Al2 Os1 W1 (space group F-43m)
functional: ML-DFT-r2SCAN
electronic DOS g(EF): 0.492 per eV per atom